# Estimates from a network trained on simulations for known or invented materials (not calculations)

amorphous SiO₂/HfO₂ with a mixed-oxide dipole layer (50% Sr, 50% In); ML-r2SCAN (remark: a learned potential made the glass; this method failed a lab check; the HfO2 is largely crystalline); threshold shift -0.777 V
Cs5U2S4ICl8 (space group Immm), Cs and U on each other's sites, charge: 0; ML-r2SCAN+rVV10; energy to exchange two nearby atoms 3.11 eV